Estimates for ideal, clean interfaces

surrogate r²SCAN+rVV10 predicts that CuAlS2(101) (I-42d) covered by Mg(10-11) (P6_3/mmc) (remark: this method failed a lab check: work of separation) has a work of separation W_sep of 0.96 J m-2. surrogate r²SCAN+rVV10 predicts that Ru2Si(010) (Pnma) covered by Ti5Si3(10-10) (P6_3/mcm) has a work of separation W_sep of 5.2 J m-2. surrogate r²SCAN+rVV10 gives TiSi2(001) (Cmcm) covered by TaMoN(001) (P4/nmm) a work of separation W_sep of 1.78 J m-2. surrogate r²SCAN+rVV10 gives ZrIr3(100) (Pm-3m) covered by MoO2(010) (P2_1/c) a work of separation W_sep of 2.69 J m-2. surrogate r²SCAN+rVV10 gives Pm-3m HoTl(110) on F-43m BN(110) (remark: this method failed a lab check: work of separation) a work of separation W_sep of 1.61 J m-2. surrogate r²SCAN+rVV10 predicts that NaScO2(0001) (R-3m) covered by VIr3(110) (Pm-3m) (remark: this method failed a lab check: work of separation) has a work of separation W_sep of 0.79 J m-2. surrogate r²SCAN+rVV10 predicts that Pa-3 RuTe2(110) on F-43m GaSb(110) has a work of separation W_sep of 1.1 J m-2. surrogate r²SCAN+rVV10 gives Ba2ZrS4(001) (I4/mmm) covered by Sr3SnO(100) (Pm-3m) (remark: this method failed a lab check: work of separation) a work of separation W_sep of 1.54 J m-2. surrogate r²SCAN+rVV10 predicts that P-4m2 CdZnTe2(100) [zincblende (110)] on Fdd2 Ag2O3(010) has a work of separation W_sep of 1.96 J m-2. surrogate r²SCAN+rVV10 predicts that I4/mmm WSi2(101) on R-3c IrF3(0001) (remark: this method failed a lab check: work of separation) has a work of separation W_sep of 3.53 J m-2. surrogate r²SCAN+rVV10 predicts that Be(0001) on top of ZnO(10−10) (remark: this method failed a lab check: a work of adhesion's change between two substrates) has a work of separation W_sep of 1.75 J m-2. surrogate r²SCAN+rVV10 gives NbGa3(001) (I4/mmm) covered by Ni3S2(10-11) (R32) a work of separation W_sep of 1.84 J m-2.